Values estimated by a neural network for known or invented materials:

ML-r²SCAN+rVV10 run on Rh2Li6O7 (P-1, no. 2), (100) face finished: ionization energy = 4.05 eV
ML-r2SCAN run on GaCa2PN4 (I-4, no. 82), (100) face finished: ionization energy = 4.51 eV
ML-r²SCAN+rVV10 run on Bi2AgSe3Cl (P21/m, no. 11), (100) face finished: ionization energy = 5.58 eV
ML-r2SCAN run on ZnNaP (P63/mmc, no. 194), (10-10) face finished: ionization energy = 3.38 eV
ML-r2SCAN run on rubidium tetraperoxoniobate (I-42m, no. 121), (101) face finished: ionization energy = 3.82 eV
ML-r2SCAN run on NaInMo2O8 (C2/c), (001) surface finished: ionization energy = 7.70 eV
ML-r2SCAN run on ZnMg2N2 (C2/m, no. 12), (110) face finished: ionization energy = 4.29 eV
ML-r2SCAN run on Mg2Ti4CdSnO13 (Pc), (032) surface finished: ionization energy = 7.00 eV